Values estimated by a neural network (not calculations):

formula; symmetry; functional; estimated smallest direct band-gap energy E_g,dir [eV]
Ba6SnTe3O4; P21/c; ML-HSE06; 2.25
ZnCo2FeO4; I-42m; ML-r2SCAN+U; 1.01
HgZn2Ge3P6; I212121; ML-r²SCAN; 1.25
Cs3CuC12N12O12; P1; ML-r2SCAN+rVV10; 1.26
CaReN3; Aem2; ML-HSE06; 2.21
Mg6Cd9WSe17; Pbca; ML-r²SCAN; 0.54
C10H8N12O2Zn2; C2/c; ML-HSE06; 4.40
Li2MnScF6; R3; ML-r2SCAN+U; 4.03
lanthanum arsenate (LaAsO4); P4/nbm; ML-HSE06; 5.78
CdIn2Cl6; C2/c; ML-r2SCAN+rVV10; 3.10
K2TlCrF6; P21/c; ML-r2SCAN+U+rVV10; 3.99
NbSbO5; Ima2; ML-GW (G0W0@r2SCAN); 4.57
SrIn2Ge2O8; P21/c; ML-HSE06; 4.18
RbLi6NbO6; P4bm; ML-r2SCAN+U; 4.67
Fr2PtBr3Cl; Amm2; ML-HSE06; 3.16
FrK5Br6; C2/m; ML-r2SCAN+rVV10; 4.87
CdBaSe2; Pmn21; ML-HSE06; 2.07
Ca3AuAlN4; Cmcm; ML-r²SCAN; 1.24
caesium dichloroiodide (CsICl2); P63/mmc; ML-HSE06+D3; 3.44
Cs3VBr6; P21/c; ML-r2SCAN+U+rVV10; 1.52
CFC-13 (CClF3); P21; ML-r2SCAN+rVV10; 6.77
KPu2H7; Cmmm; ML-HSE06; 1.98
nickel perrhenate (NiRe2O8); P-1; ML-r2SCAN+rVV10; 3.33
Zn2H13C10N3O5; C2221; ML-HSE06; 5.97
CaSnSe3; Pnma; ML-r2SCAN+rVV10; 0.63
NiCa(CO3)2; P21; ML-GW (G0W0@r2SCAN); 6.17
Sn4H2Ag2O4; P21/m; ML-HSE06; 2.12
B12H18Cl4O6; C2; ML-r2SCAN+rVV10; 5.27
Mg3In3GaNiS10; Cmc21; ML-r2SCAN+rVV10; 1.33
Ba3SiSb3; Cc; ML-r²SCAN; 1.06
C6H12Cl2N4NiO2; P21/c; ML-r2SCAN+rVV10; 2.56
Lu3GeV8S24; P1; ML-HSE06; 1.35